Estimates, from a fitted model

Columns: ML-estimated ε_0; ML-estimated thermal conductivity κ [W/mK]; ML-estimated characteristic Debye temperature [K]; ML-estimated bandgap [eV]; ML-estimated modulus of compression [GPa]
Cs3YO3 11.8, 0.87, 177, 3.5, 34.3
Sr5Ta3.42Nb0.58O15 33.6, 1.53, 393, 4.2, 128
LuVS4 12.1, 2.52, 249, 1.4, 54
NbSe2I 12.6, 1.77, 167, 0.9, 28.6
cubic La2Mn2O7 [Fd-3m, cubic] 21.2, 3.61, 500, 1.7, 173
Be0.17Mg0.83O 9.9, 15.1, 923, 7.7, 165
La6MgZn6Se16 18.1, 0.89, 235, 2.0, 56
HClO3 5.0, 1.63, 239, 7.8, 13.1